Machine-learning estimates (not first-principles results):

[ML-r2SCAN meta-GGA] Bi2Lu3B3O12 (space group #14), temp. 300 K: lattice thermal conductivity = 2.37 W/(m K)
[ML-r2SCAN meta-GGA] ordered Mg0.5Zn0.5S (space group #115), temp. 300 K: lattice thermal conductivity = 18.4 W/(m K)
[ML-r2SCAN meta-GGA] Cr4MnCdS8 (space group #216), temp. 300 K: lattice thermal conductivity = 12.7 W/(m K)
[ML-r2SCAN+rVV10] Fe2MnSr4Ba2S9 (space group #2), temp. 300 K: lattice thermal conductivity = 1.46 W/(m K)
[ML-r2SCAN meta-GGA] CuKBCl6 (space group #14), temp. 300 K: lattice thermal conductivity = 0.43 W/(m K)
[ML-r2SCAN+U] MoFe8Ac3O21 (space group #55), temp. 300 K: lattice thermal conductivity = 3.33 W/(m K)
[ML-r2SCAN+U] Bi2CoMnO6 (space group C2/c), at 300 K: lattice thermal conductivity = 2.41 W/(m K)
[ML-r2SCAN+rVV10] Al5Ba5Sb7P (space group #147), temp. 300 K: lattice thermal conductivity = 1.52 W/(m K)
[ML-r2SCAN+U] U3MnRb2O11 (space group #167), temp. 300 K: lattice thermal conductivity = 2.31 W/(m K)
[ML-r2SCAN meta-GGA] Ba2LaNbO6 (space group I4/m), at 300 K: lattice thermal conductivity = 1.25 W/(m K)
[ML-r2SCAN meta-GGA] Cd2V3Ba2PO14 (space group #2), temp. 300 K: lattice thermal conductivity = 1.04 W/(m K)
[ML-r2SCAN meta-GGA] Hg2MgCaSe4 (space group #1), temp. 300 K: lattice thermal conductivity = 0.45 W/(m K)